Surrogate-model predictions

tetragonal ZrO2, mobile interstitial C in the 0 charge state / ML-r2SCAN / diffusion barrier 1.76 eV